# Surrogate-model predictions for possibly hypothetical materials (not calculations)

ML-r2SCAN+rVV10 run on 1L-WSe2 contacted by Ti(10-11) finished: unrelaxed work of adhesion = 1.86 J/m^2
ML-DFT (r2SCAN) run on triclinic NaBiWO4(SO4) in P-1 finished: mh = 2.52 m₀
ML-r2SCAN and PBEsol+U run on tetragonal Ag4SiSe4 in I-4 finished: static relative permittivity = 13.6
ML-DFT (r2SCAN) run on hexagonal Y in P63/mmc, Si at infinite dilution finished: dissolution energy from the elemental solute = -1.07 eV